Estimates, from a fitted model

compound | ML-estimated lattice thermal conductivity [W/(m K)]
NdInSb2 2.01
HgP2N4 8.6
tetragonal CrInTe2 [I-42d, no. 122] 1.44
KBeSb 5.4
Ca0.98Fe4Sb11.476As0.604 1.57
Ba3Sb2O7 2.04
RhNiSb6 2.94
SbTeBr 1.00
CrAgP 2.39
Na2SiAs2 1.59
HfMg2Bi2 2.44
Fe1.8Ni1.2P [I-4] 4.14
Li0.0004Ag0.0096In2S3 1.78
In6Ge2PdRu4O19 5.4
SbCoIn 2.91
cubic DyCo4Sn12 [Im-3, no. 204] 1.56
RuMnAs6 4.01
ErCu2Sb2 2.23
CoAsSeO 4.48
YbMg1.96Zn0.04Bi2 2.49
Fe2GeO4Zn [I-42m] 4.23
CsSiTe3 0.55
Ca3Pd8As14 2.39
Cu4Ni7S16 8.5
RuNiAs6 5.8
Cu3SnP7 3.94
Ba3Al3Si16Ni9 4.90
cubic Rb0.89Ge2.6P2.46Sn0.04 [F-43m, no. 216] 2.83
GeBiTe3 0.73
Nb0.8CoSb0.85Ge0.15 3.28
PdCoSb 3.02
Fe1.5Mn1.5Sb0.6Sn0.4 3.41